ErSI (Pmmn) by ML-r2SCAN and r2SCAN+rVV10 -> electronic contribution to the dielectric constant 4.61
CaBe(AsO4)F (R-3) by ML-hybrid DFT (HSE06) -> electronic contribution to the dielectric constant 2.73
LiYAs2W2O13 (P1) by ML-hybrid DFT (HSE06) -> electronic contribution to the dielectric constant 3.51
Al3In17Sb4As16 (P-6) by ML-r2SCAN and r2SCAN+rVV10 -> electronic contribution to the dielectric constant 12.3
Ra2CePtO6 (Fm-3m) by ML-DFT (r2SCAN) -> clamped-ion permittivity ε∞ computed with the r2SCAN functional 6.12
PrNb3O9 (P2_1/m) by ML-hybrid DFT (HSE06) -> electronic contribution to the dielectric constant 4.86
Sr3CrO6 (Cmc21) by ML-DFT (r2SCAN) -> electronic contribution to the dielectric constant 3.89
RbYO2 (R-3m) by ML-hybrid DFT (HSE06) -> electronic contribution to the dielectric constant 3.29
Ti2GaSiN5 (Ibam) by ML-DFT (r2SCAN) -> electronic contribution to the dielectric constant 8.7
TiSi5O12 (Cm) by ML-hybrid DFT (HSE06) -> electronic contribution to the dielectric constant 2.28
C9H10N2O (P-1) by ML-DFT (r2SCAN) -> clamped-ion permittivity ε∞ computed with the r2SCAN functional 2.94
Zr2NiPdBi2 (I-42d) by ML-DFT (r2SCAN) -> electronic contribution to the dielectric constant 21.6